Estimated by a model fitted to DFT

crystal	theory	remark	work of separation [J/m2]
P-62m TaN(11-20) on Fd-3m Si(110)	estimated r²SCAN+rVV10	this method failed a lab check: work of separation	2.2
Sr(111) on Al2O3(0001) (corundum structure)	estimated r²SCAN+rVV10	this method failed a lab check: a work of adhesion's change between two substrates	1.5
P63/mmc Ti(10-11) on R-3m B6P(10-11)	estimated r²SCAN+rVV10	this method failed a lab check: work of separation	5.1
tetragonal CoSn2 (101) on a trigonal SnS2 (0001) substrate	estimated r²SCAN+rVV10	this method failed a lab check: work of separation	0.5